Formula	Symmetry	System	Functional	Remark	E_form (EF at midgap) [eV]
CaAl4S7	Pmn21	Ge on Al's site, in the growth that favours it most	ML-r²SCAN with HSE06 band edges	further charges may be stable	0.76